A fitted model's guesses for real and hypothetical materials (not first-principles results)

When Tl3AsO4 (P6_3, hexagonal) is calculated with ML-r²SCAN, the size of hydrostatic d is 10.98 pC/N.